Surrogate-model predictions

Crystal  Functional  Remark  Work of separation W_sep [J m-2]
cobalt(10-10) (P63/mmc)/BaAgSb(0001) (P63/mmc) stack  estimated r²SCAN+rVV10  this method failed a lab check: work of separation  0.8
I4/mmm TiAl3(101) on Pbam Y4C5(010)  estimated r²SCAN+rVV10  -  2.7
MgCu2(100) (Fd-3m)/niobium carbide (100) (Fm-3m) stack  estimated r²SCAN+rVV10  -  2.3
tungsten(110) (Im-3m)/lutetium orthovanadate (100) (I41/amd) stack  estimated r²SCAN+rVV10  this method failed a lab check: work of separation  1.4
germanium selenide (001) (Pnma)/lanthanum gallate (100) (Pnma) stack  estimated r²SCAN+rVV10  -  0.4
nickel monoboride (111) (Cmcm)/lithium(110) (Im-3m) stack  estimated r²SCAN+rVV10  -  2.3
Sc3InN(110) (Pm-3m)/magnesium fluoride (110) (P42/mnm) stack  estimated r²SCAN+rVV10  this method failed a lab check: work of separation  1.1
palladium(111) bonded to sodium tantalate (120)  estimated r²SCAN+rVV10  this method failed a lab check: a work of adhesion's change between two substrates  0.8
P63/mmc Ta2AlC(0001) on Pbam Ru5Si3(100)  estimated r²SCAN+rVV10  -  5.6
zirconia(001) (P42/nmc)/potassium fluoride (100) (Fm-3m) stack  estimated r²SCAN+rVV10  -  0.7
R-3m LiPb(10-11) on R-3c Fe2O3(0001)  estimated r²SCAN+rVV10  this method failed a lab check: work of separation  2.5
Immm Ti3B4(001) on Fm-3m TaN(100)  estimated r²SCAN+rVV10  -  5.2
chromium(100) (Im-3m)/barium iodide (101) (Pnma) stack  estimated r²SCAN+rVV10  this method failed a lab check: work of separation  0.4
Pm-3m Fe4N(110) on P63mc Ru7B3(11-20)  estimated r²SCAN+rVV10  -  5.2
titanium monoselenide (10-10) (P63/mmc)/BaAl2Te4(100) (P4/nbm) stack  estimated r²SCAN+rVV10  this method failed a lab check: work of separation  0.5
hafnium(0001) (P63/mmc)/SrMg2Sb2(10-11) (P-3m1) stack  estimated r²SCAN+rVV10  this method failed a lab check: work of separation  1.5
molybdenum(100) (Im-3m)/titanium(10-10) (P63/mmc) stack  estimated r²SCAN+rVV10  -  5.3
P-62m TaN(10-11) on P4/mmm NbRu(101)  estimated r²SCAN+rVV10  -  4
palladium diarsenide (110) (Pa-3)/platinum monogermanide (101) (Pnma) stack  estimated r²SCAN+rVV10  -  1.8
zinc orthostannate (001) (Imma) [spinel (100)]/barium orthoplumbate (001) (I4/mmm) stack  estimated r²SCAN+rVV10  -  1.7
tungsten carbide (11-20) (P-6m2)/dizirconium silicide (101) (I4/mcm) stack  estimated r²SCAN+rVV10  -  3.9
molybdenum phosphide (10-10) (P-6m2)/antimony(0001) (R-3m) stack  estimated r²SCAN+rVV10  -  0.7
zinc indium telluride (100) (I-4)/cesium bromide (100) (Pm-3m) stack  estimated r²SCAN+rVV10  -  0.2
Fm-3m Cu(111) on P6/mmm TaB2(10-11)  estimated r²SCAN+rVV10  -  3.2
cobalt distannide (110) (I4/mcm)/scandium tantalate (010) (P2/c) stack  estimated r²SCAN+rVV10  this method failed a lab check: work of separation  0.5
titanium monosilicide (001) (Pnma)/zinc sulfide (111)A (F-43m) stack  estimated r²SCAN+rVV10  this method failed a lab check: work of separation  1.4
K(110) on LiF(110) (rock salt structure)  estimated r²SCAN+rVV10  this method failed a lab check: a work of adhesion's change between two substrates  0.3
AuSn4(010) (Ccce)/tantalum monoboride (010) (Cmcm) stack  estimated r²SCAN+rVV10  -  2.9
Al3Sc(111) bonded to Ta-terminated tantalum diboride (0001)  estimated r²SCAN+rVV10  this method has passed no lab check, and failed one on pairs that react  4
rubidium auride oxide (100) (Pm-3m)/K2HgO2(001) (I4/mmm) stack  estimated r²SCAN+rVV10  -  0.4
MnIr(110) (P4/mmm)/platinum disulfide (0001) (P-3m1) stack  estimated r²SCAN+rVV10  this method failed a lab check: work of separation  1.9
Pd3Sn(111) (Pm-3m)/scandium trialuminide (100) (Pm-3m) stack  estimated r²SCAN+rVV10  -  3.2